Surrogate-model predictions

Q: What does ML-estimated r²SCAN+rVV10 give for CuAu(101) on YAlO3(001) (orthorhombic perovskite structure) (remark: this method failed a lab check: a work of adhesion's change between two substrates)?
A: The work of interfacial separation per unit area is 1.23 J m-2.

Q: What does ML-estimated r²SCAN+rVV10 give for Pm-3m CsAu(110) covered by P2_1 Te2O5(001)?
A: The interface separation energy is 0.52 J m-2.

Q: What does ML-estimated r²SCAN+rVV10 give for Ce(001) on top of ZrSi(210) (remark: this method has passed no lab check, and failed one on pairs that react)?
A: The work of interfacial separation per unit area is 2.32 J m-2.

Task: estimate the ML-estimated r²SCAN+rVV10 result for Pca2_1 PtGeSe(100) covered by I4/mmm Sr2TiO4(001).
Answer: interface separation energy 0.84 J m-2

Task: estimate the ML-estimated r²SCAN+rVV10 result for Ni(001) on BaF2(110) (fluorite structure) (remark: this method failed a lab check: a work of adhesion's change between two substrates).
Answer: work of interfacial separation per unit area 0.59 J m-2

Q: What does ML-estimated r²SCAN+rVV10 give for CuAu(101) on top of Y2O3(110) (remark: this method failed a lab check: a work of adhesion's change between two substrates)?
A: The work of interfacial separation per unit area is 1.04 J m-2.

Task: estimate the ML-estimated r²SCAN+rVV10 result for Fm-3m TaC(100) covered by P6_3/mmc Re(10-10).
Answer: interface separation energy 3.42 J m-2

Task: estimate the ML-estimated r²SCAN+rVV10 result for P2_1 HfZrO4(001) [ferroelectric hafnia (100)] covered by Fm-3m MnS(100).
Answer: interface separation energy 1.53 J m-2